Output of a DFT surrogate (not first-principles results).

ML-r²SCAN with HSE06 band edges run on ordered Mg₀.₂₅Zn₀.₇₅Se in P4̄3m, magnesium-site aluminum, under the most favorable growth conditions for the defect (remark: further charges may be stable) finished: E_form (EF at midgap) = -0.5 eV
ML-HSE run on rubidium trifluoromethoxide in P2₁/c finished: electronic contribution to the dielectric constant = 1.9
ML-r²SCAN with HSE06 band edges run on TaB₂ in contact with Ge(111) (remark: this method failed a lab check) finished: Schottky barrier Φn = 0.6 eV
ML-HSE run on InSc₂AsO₇ in P2₁2₁2₁ finished: estimated bandgap energy = 4.8 eV
ML-r²SCAN with HSE06 band edges run on Be₃HgO₄ in P2₁, mercury-site lanthanum, under the most favorable growth conditions for the defect (remark: further charges may be stable) finished: E_form (EF at midgap) = 1.4 eV
ML-HSE06 with spin–orbit coupling run on InₓGa₁₋ₓN (x = 0.125)–In₀.₁₈₇₅Al₀.₁₈₇₅Ga₀.₆₂₅N heterointerface (substrate: GaN(101̄0)) (remark: this method failed a lab check) finished: CBO (second layer − the first layer) = 0.0 eV
ML-r²SCAN+rVV10 with HSE06 band edges run on Li(110)/AlF₃(101̄0) stack finished: Schottky barrier Φn = 2.2 eV
ML-r²SCAN+rVV10 run on Al₇Y₂NaC₇ (110) surface in Pmn2₁ finished: E_surf = 1.9 J/m^2
ML-r²SCAN+rVV10 run on glassy Sn-Ge-In-O (cation ratio Sn:Ge:In = 73:21:6) (remark: a learned potential made the glass) finished: formation energy = -1.7 eV atom⁻¹
ML-HSE run on RuZnTiSrN₄ in P1̄, strontium self-interstitial (remark: further charges may be stable) finished: transition level ε(+/0) measured from the VBM = 1.5 eV
ML-r²SCAN+rVV10 with HSE06 band edges run on YI₃(0001) [R3̄] covered by TiGa₃(112) [I4/mmm] (remark: this method failed a lab check) finished: Schottky barrier Φn = 0.7 eV
ML-r²SCAN run on AlHSiO4 in P2/m finished: estimated bandgap energy = 6.8 eV
ML-r²SCAN run on Sc4MoW5N12 in P-3m1 finished: bulk modulus K = 294 GPa
ML-r²SCAN run on Fe₈TiY₃ in R3m finished: ωp = 2.9 eV
ML-r²SCAN+U run on NbO₅S in C2 finished: formation energy per atom = -2.1 eV atom⁻¹
ML-HSE06 with spin–orbit coupling run on Si₁₋ₓSnₓ (x = 0.09375)–In₀.₁₈₇₅Al₀.₈₁₂₅As₀.₉₃₇₅Sb₀.₀₆₂₅ heterointerface (substrate: Si₀.₃₇₅Ge₀.₆₂₅(001)) (remark: this method failed a lab check) finished: CBO (second layer − the first layer) = 0.4 eV
ML-r²SCAN+U run on MgMnF₄ in P2₁/c finished: estimated bandgap energy = 4.3 eV
ML-r²SCAN run on erbium in P6₃/mmc, dilute Te impurity finished: impurity solution energy relative to its pure element = -1.8 eV
ML-HSE run on WCrBa₂O₆ in I4/mmm finished: electronic contribution to the dielectric constant = 4.9
ML-r²SCAN+rVV10 run on V₁₂TlTe₁₆ in P3̄ finished: bulk modulus K = 53 GPa
ML-r²SCAN+rVV10 with HSE06 band edges run on Pd(001) on HfO2(110) (polar orthorhombic hafnia structure) finished: Schottky barrier Φn = 3.4 eV
ML-r²SCAN run on IrScFe₂S₆ in P3̄m1 finished: estimated bandgap energy = 0.0 eV
ML-r²SCAN run on MoAu gate on amorphous SiO₂ (remark: a learned potential made the glass) finished: unrelaxed work of separation = 0.2 J/m^2
ML-r²SCAN run on W₅Ag₂In₂O₁₉ in P3̄m1 finished: effective hole mass = 14 m₀